# Neural-network predictions for real and hypothetical materials (not simulated directly)

[ML-HSE06] tetragonal K3CoF5 (space group I4/mcm, #140): high-frequency dielectric constant = 1.99
[ML-r2SCAN] trigonal LaVTeO6 (space group P-31c, #163): high-frequency dielectric constant = 4.89
[ML-r2SCANh] monoclinic C4H12O10Sr (space group Pm, #6): high-frequency dielectric constant = 2.33
[ML-r2SCAN] K2ZrWO6 (space group R3): high-frequency dielectric constant = 3.97
[ML-HSE06] tetragonal Fe4Ga6NiO16 (space group I-4, #82): high-frequency dielectric constant = 4.12
[ML-r2SCAN] monoclinic SrAu2(SeO4)4 (space group C2/m, #12): high-frequency dielectric constant = 3.28
[ML-HSE06] trigonal ZnY2Te3O10 (space group P3m1, #156): high-frequency dielectric constant = 3.68
[ML-r2SCAN] triclinic Ba4Sn11RuO16 (space group P1, #1): high-frequency dielectric constant = 5.72
[ML-HSE06] cubic Cd3IrO6 (space group Ia-3, #206): high-frequency dielectric constant = 6.49
[ML-HSE06] monoclinic GaSi3C3N (space group Pm, #6): high-frequency dielectric constant = 5.99
[ML-r2SCAN] orthorhombic Mg2Si3BP3H16 (space group I212121, #24): high-frequency dielectric constant = 2.99
[ML-HSE06] triclinic CaNiSn2F8 (space group P-1, #2): high-frequency dielectric constant = 2.82